amorphous Hf51Si27Ti22 oxide was studied in ML-r2SCAN with HSE06's shift (remark: a learned potential made the glass; this method failed a lab check), where its predicted E_Tauc equals 4.4 eV.
a-(MgO)0.468(TiO2)0.363(La2O3)0.17 was studied in ML-r2SCAN with HSE06's shift (remark: a learned potential made the glass; this method failed a lab check), where its predicted E_Tauc equals 4.6 eV.
a-Sb37Te36Se27 (at.%) was studied in ML-r2SCAN with HSE06's shift (remark: a learned potential made the glass; this method failed a lab check), where its predicted E_Tauc equals 0.9 eV.
amorphous Ge6As4Se71S19 was studied in ML-r2SCAN with HSE06's shift (remark: a learned potential made the glass; this method failed a lab check), where its predicted E_Tauc equals 1.7 eV.
Within ML-r2SCAN with HSE06's shift, a-Si0.86Al0.14O0.925N0.67 (remark: a learned potential made the glass; this method failed a lab check) is found to have a predicted E_Tauc of 5.4 eV.
Within ML-r2SCAN with HSE06's shift, amorphous Ga4Te60Se36 (remark: a learned potential made the glass; this method failed a lab check) is found to have a predicted E_Tauc of 0.6 eV.
amorphous Hf62Si30Cr8 oxide was studied in ML-r2SCAN with HSE06's shift (remark: a learned potential made the glass; this method failed a lab check), where its predicted E_Tauc equals 4.6 eV.
a-Sb29Te12Se59 (at.%) was studied in ML-r2SCAN with HSE06's shift (remark: a learned potential made the glass; this method failed a lab check), where its predicted E_Tauc equals 1.0 eV.
Within ML-r2SCAN with HSE06's shift, a-Sb10Te5Se13S72 (at.%) (remark: a learned potential made the glass; this method failed a lab check) is found to have a predicted E_Tauc of 1.7 eV.
Within ML-r2SCAN with HSE06's shift, a-Ta0.54Sr0.24Hf0.22O0.812N0.812 (remark: a learned potential made the glass; this method failed a lab check) is found to have a predicted E_Tauc of 3.3 eV.
Within ML-r2SCAN with HSE06's shift, a-Ge30As21Te27Se22 (at.%) (remark: a learned potential made the glass; this method failed a lab check) is found to have a predicted E_Tauc of 0.8 eV.
a-Sn42Se22S36 (at.%) was studied in ML-r2SCAN with HSE06's shift (remark: a learned potential made the glass; this method failed a lab check), where its predicted E_Tauc equals 1.2 eV.
amorphous Hf75Y15La10 oxynitride with 68% N was studied in ML-r2SCAN with HSE06's shift (remark: a learned potential made the glass; this method failed a lab check), where its predicted E_Tauc equals 2.9 eV.
a-Ge62Te14Se24 (at.%) was studied in ML-r2SCAN with HSE06's shift (remark: a learned potential made the glass; this method failed a lab check), where its predicted E_Tauc equals 0.4 eV.
Within ML-r2SCAN with HSE06's shift, a-Ga9Te16Se75 (at.%) (remark: a learned potential made the glass; this method failed a lab check) is found to have a predicted E_Tauc of 1.0 eV.
a-Sb21Te38Se41 (at.%) was studied in ML-r2SCAN with HSE06's shift (remark: a learned potential made the glass; this method failed a lab check), where its predicted E_Tauc equals 0.8 eV.
a-(HfO2)0.595(In2O3)0.266(WO3)0.139 was studied in ML-r2SCAN with HSE06's shift (remark: a learned potential made the glass; this method failed a lab check), where its predicted E_Tauc equals 4.0 eV.
a-(SiO2)0.866(Al2O3)0.07(HfO2)0.064 was studied in ML-r2SCAN with HSE06's shift (remark: a learned potential made the glass; this method failed a lab check), where its predicted E_Tauc equals 6.6 eV.
Within ML-r2SCAN with HSE06's shift, a-Zr8Sb74Te12Se6 (at.%) (remark: a learned potential made the glass; this method failed a lab check) is found to have a predicted E_Tauc of 0.4 eV.
Within ML-r2SCAN with HSE06's shift, a-Ge21As6Se73 (at.%) (remark: a learned potential made the glass; this method failed a lab check) is found to have a predicted E_Tauc of 1.8 eV.
Within ML-r2SCAN with HSE06's shift, a-B0.57Hf0.43O1.184N0.354 (remark: a learned potential made the glass; this method failed a lab check) is found to have a predicted E_Tauc of 4.5 eV.
Within ML-r2SCAN with HSE06's shift, a-(TiO2)0.743(WO3)0.209(Al2O3)0.047 (remark: a learned potential made the glass; this method failed a lab check) is found to have a predicted E_Tauc of 4.0 eV.
a-(MgO)0.718(La2O3)0.282 was studied in ML-r2SCAN with HSE06's shift (remark: a learned potential made the glass; this method failed a lab check), where its predicted E_Tauc equals 5.0 eV.
a-(B2O3)0.481(MgO)0.519 was studied in ML-r2SCAN with HSE06's shift (remark: a learned potential made the glass; this method failed a lab check), where its predicted E_Tauc equals 6.8 eV.